Surrogate-model predictions

Fm-3m GeTe(110) on F-43m AlAs(110); ML-r2SCAN+rVV10; work per unit area to separate the interface into two free surfaces 0.85 J m⁻²
CsN3 (110) with a Pt3Te4 (0001) overlayer; ML-r2SCAN+rVV10 (remark: this method failed a lab check: work of separation); work per unit area to separate the interface into two free surfaces 0.13 J m⁻²
Pm-3m FeCo(110) on I4/mmm Th2N2Te(101); ML-r2SCAN+rVV10 (remark: this method failed a lab check: work of separation); work per unit area to separate the interface into two free surfaces 1.41 J m⁻²
P-3m1 Ag2F(10-10) on Fm-3m NiO(100); ML-r2SCAN+rVV10 (remark: this method failed a lab check: work of separation); work per unit area to separate the interface into two free surfaces 1.71 J m⁻²
NiSi2 (111) with a Ta3AlC2 (0001) overlayer; ML-r2SCAN+rVV10; work per unit area to separate the interface into two free surfaces 3.81 J m⁻²
TiC (100) with a PtGe2 (101) overlayer; ML-r2SCAN+rVV10; work per unit area to separate the interface into two free surfaces 1.78 J m⁻²
Pm-3m RuAl(111) on P-3m1 CaZn2As2(0001); ML-r2SCAN+rVV10 (remark: this method failed a lab check: work of separation); work per unit area to separate the interface into two free surfaces 3.47 J m⁻²
Im-3m Fe(110) on Im-3m Na(111); ML-r2SCAN+rVV10; work per unit area to separate the interface into two free surfaces 1.58 J m⁻²
Sr2Si (001) with an YAg (100) overlayer; ML-r2SCAN+rVV10 (remark: this method failed a lab check: work of separation); work per unit area to separate the interface into two free surfaces 1.32 J m⁻²
perovskite CaSnO3 (010) with a Mo (110) overlayer; ML-r2SCAN+rVV10 (remark: this method failed a lab check: work of separation); work per unit area to separate the interface into two free surfaces 3.21 J m⁻²
orthorhombic SrZrO3 (010) with an AlGaAs2 (001) [zincblende (100)] overlayer; ML-r2SCAN+rVV10; work per unit area to separate the interface into two free surfaces 1.4 J m⁻²
Hf2Ge (211) with a Fe (111) overlayer; ML-r2SCAN+rVV10; work per unit area to separate the interface into two free surfaces 3.9 J m⁻²
TmAu (110) with a Zr3Te (110) overlayer; ML-r2SCAN+rVV10; work per unit area to separate the interface into two free surfaces 2.78 J m⁻²
rutile-structured RuO2 (101)/TiN (001) interface; ML-r2SCAN+rVV10 (remark: this method has passed no lab check, and failed one on pairs that react); reversible work per unit area to separate the interface into two free surfaces 2.51 J m⁻²
Ti3SiC2 (0001) with a TiN (100) overlayer; ML-r2SCAN+rVV10; work per unit area to separate the interface into two free surfaces 2.99 J m⁻²
Li (100) with a CaAg (111) overlayer; ML-r2SCAN+rVV10; work per unit area to separate the interface into two free surfaces 1.06 J m⁻²
rock salt-structured NbC (110)/Zn (0001) interface; ML-r2SCAN+rVV10 (remark: this method has passed no lab check, and failed one on pairs that react); reversible work per unit area to separate the interface into two free surfaces 2.6 J m⁻²
MnP-structured PdSi (111)/CuPd (110) interface; ML-r2SCAN+rVV10 (remark: this method has passed no lab check, and failed one on pairs that react); reversible work per unit area to separate the interface into two free surfaces 3.12 J m⁻²
MnP-structured PtSi (111)/Cu (111) interface; ML-r2SCAN+rVV10 (remark: this method has passed no lab check, and failed one on pairs that react); reversible work per unit area to separate the interface into two free surfaces 2.74 J m⁻²
AgI (110) with an YH2 (111) overlayer; ML-r2SCAN+rVV10 (remark: this method failed a lab check: work of separation); work per unit area to separate the interface into two free surfaces 0.96 J m⁻²
BiI3 (01-12) with a ZrPtGe (100) overlayer; ML-r2SCAN+rVV10 (remark: this method failed a lab check: work of separation); work per unit area to separate the interface into two free surfaces 2.32 J m⁻²
CaAg (111) with an Er (0001) overlayer; ML-r2SCAN+rVV10; work per unit area to separate the interface into two free surfaces 1.79 J m⁻²
hexagonal CdSe (0001)A with a Cd (0001) overlayer; ML-r2SCAN+rVV10 (remark: this method failed a lab check: work of separation); work per unit area to separate the interface into two free surfaces 0.54 J m⁻²
Pm-3m AuZn(110) on P4/mmm NbIr(101); ML-r2SCAN+rVV10; work per unit area to separate the interface into two free surfaces 3.21 J m⁻²
Ca2V2O7 (001) with an YB2 (10-11) overlayer; ML-r2SCAN+rVV10 (remark: this method failed a lab check: work of separation); work per unit area to separate the interface into two free surfaces 1.57 J m⁻²
FeRh (100) with a ZrH2 (101) overlayer; ML-r2SCAN+rVV10; work per unit area to separate the interface into two free surfaces 3.04 J m⁻²
I-42m Cu2ZnGeS4(001) on Pnma BaI2(100); ML-r2SCAN+rVV10; work per unit area to separate the interface into two free surfaces 0.33 J m⁻²
Hf3Ge2 (100) with a HfSi (210) overlayer; ML-r2SCAN+rVV10; work per unit area to separate the interface into two free surfaces 2.85 J m⁻²
GaGeTe (0001) with a Re (10-10) overlayer; ML-r2SCAN+rVV10 (remark: this method failed a lab check: work of separation); work per unit area to separate the interface into two free surfaces 1.09 J m⁻²
SrZnO2 (101) with a TaON (11-1) overlayer; ML-r2SCAN+rVV10; work per unit area to separate the interface into two free surfaces 1.44 J m⁻²
I4/m Nb5Se4(110) on Pnma BaI2(101); ML-r2SCAN+rVV10 (remark: this method failed a lab check: work of separation); work per unit area to separate the interface into two free surfaces 0.59 J m⁻²
MoN (11-20) with an YPd3 (111) overlayer; ML-r2SCAN+rVV10; work per unit area to separate the interface into two free surfaces 3.48 J m⁻²